ML-HSE06 predicts that As23Se50S27 glass (at.%) (remark: a learned potential made the glass) has an estimated energy gap excluding band tails of 2.38 eV.
ML-r2SCAN+rVV10 gives Ge13Te6Se81 glass (at.%) (remark: a learned potential made the glass) a ρ of 4.31 g/cc.
ML-r2SCAN gives CaZnO2 [No. 33] an optical permittivity ε_opt of 3.52.
ML-r2SCAN predicts that MgEr on Ge(001) has a specific interfacial energy of -1.67 J/m2.
ML-HSE06 + SOC gives the In0.375Al0.0625Ga0.5625As/GaAs1−xSbx (x = 0.5) heterojunction, strained to InP (110) (remark: this method failed a lab check) a CBO (second layer − the first layer) of 0.41 eV.
ML-r2SCAN+U predicts that Cd2Sr6MnTi7O24(110) surface [No. 35] has a surface energy per unit area of 1.28 J/m2.
an ML model of a dielectric-dependent hybrid + SOC predicts that the CaHfO3/PbSnxTi1−xO3 (x = 0.25) heterojunction, strained to Na0.5Ag0.5SbO3 (001) (remark: this method failed a lab check) has a CBO (second layer − the first layer) of -2.82 eV.
ML-r2SCAN gives CaMg18ZrZn6 [No. 21] a bulk modulus B_0 of 47.7 GPa.
ML-HSE06 predicts that Ba4HfIr3O12 [No. 166] has an estimated bandgap of 0.42 eV.
ML-r2SCAN+rVV10 predicts that the (001) surface of CuSb2F12 [P-1] (from the bulk band edges) has an ionization potential of 9.62 eV.
ML-r2SCAN with HSE06 band edges gives P on the O site in AlPO4 [No. 8] (remark: further charges may be stable) a trap level E_t − E_v (1+/0) of 2.80 eV.
ML-r2SCAN+rVV10 predicts that amorphous Si73Ca27 oxynitride with 23% N (remark: a learned potential made the glass) has a ρ of 2.71 g/cc.
ML-r2SCAN gives InZrTaN4(111) surface [No. 91] a surface energy per unit area of 1.60 J/m2.
ML-r2SCAN predicts that VCrFeSe [No. 216] has a Drude plasma frequency of 3.07 eV.
ML-r2SCAN predicts that NiTi2V2N3(0001) surface [No. 164] has an E_vac − E_F of 4.37 eV.
ML-r2SCAN predicts that Ag5GeO4(102) surface [No. 14] has a surface energy per unit area of 0.66 J/m2.